At the ML-r2SCAN+rVV10 with HSE06 band edges level, Pd₅B₂(100) on InN(112̄0), fit 2 (remark: this method failed a lab check) shows a Schottky barrier to the conduction band of -0.65 eV.